# Properties predicted by machine learning for real and hypothetical materials

PbSrBr4 [I4_1/a, no. 88] by ML-HSE06 => predicted E_gap 4.4 eV
K2PbIn2O6 [Cmcm, no. 63] by ML-GW (G₀W₀@r²SCAN) => predicted E_gap 3.5 eV
RuRhCdSn [Pmmm, no. 47] by ML-HSE06 => predicted E_gap 0.0 eV
Ca4SiN4 [P-1] by ML-HSE06 => predicted E_gap 2.4 eV
SrMgSi2O6 [C2/c, no. 15] by ML-HSE06 => predicted E_gap 6.8 eV
KLu2CuS4 [Cmcm, no. 63] by ML-HSE06 => predicted E_gap 2.0 eV
Tm4(As4O10)(TaO4)4 [P-1, no. 2] by ML-HSE06 (remark: 4f levels left out) => predicted E_gap 5.5 eV
Cs2Na9Hf3F25 [R3m, no. 160] by ML-HSE06 => predicted E_gap 7.0 eV
SrBe2H6 [C2/c] by ML-HSE06 => predicted E_gap 4.8 eV
MnBi5S9 [C2] by an ML model of an optimally tuned hybrid with spin-orbit coupling => predicted E_gap 0.7 eV
Ra15NbBi7O31 [C2/c, no. 15] by ML-HSE06 => predicted E_gap 1.1 eV
Y2MgPtO6 [R3] by ML-DD-RSH-CAM with spin-orbit coupling => predicted E_gap 5.3 eV
BaUZrS6 [P222, no. 16] by ML-HSE06 => predicted E_gap 1.8 eV
K2SnF4 [Cc, no. 9] by ML-HSE06 => predicted E_gap 4.8 eV
RbSn2(PO4)3 [P213] by ML-HSE06 => predicted E_gap 5.4 eV
Mg18Hg17SnS36 [C2, no. 5] by ML-HSE06 => predicted E_gap 1.1 eV
BiCu4O3 [Cc, no. 9] by ML-HSE06 => predicted E_gap 0.6 eV
Tl2Ba2Pb2Zn3Ge4S16 [I-42d] by ML-HSE06 => predicted E_gap 3.1 eV
CaB2N6 [Fmm2, no. 42] by an ML model of an optimally tuned hybrid => predicted E_gap 4.4 eV
CsScO2 [P6_3/mmc, no. 194] by ML-HSE06 => predicted E_gap 4.1 eV
La3Al5SnO14 [P321, no. 150] by ML-GW (G₀W₀@r²SCAN) => predicted E_gap 6.9 eV
Ga5As4P [R3m] by ML-HSE06 => predicted E_gap 1.6 eV
Pb7MgAl8Te16 [Cm, no. 8] by ML-HSEsol => predicted E_gap 1.1 eV
K4Ag3Cl10 [I4/mmm, no. 139] by ML-HSE06 => predicted E_gap 0.0 eV